Crystal & Space group & Method & Smallest intraband plasma frequency [eV] \\
\hline
La₂FePtSi₄ & Amm2 & ML-r²SCAN & 1.56 \\
SrLaYSc & C2/m & ML-r2SCAN+rVV10 & 1.39 \\
Ba₂GaN & Cmcm & ML-r²SCAN & 0.94 \\
Ta3Mo2Pt & P4/mmm & ML-r²SCAN & 4.15 \\
Tl₂Pd₂In & P4/mbm & ML-r²SCAN & 4.73 \\
Sr₃Hf₃TaN₈ & R3̄m & ML-r²SCAN & 1.74 \\
Sc₄Co₃Sb₄ & Pm & ML-r²SCAN & 0.89 \\
La2Si3 & Cmcm & ML-r²SCAN & 2.29 \\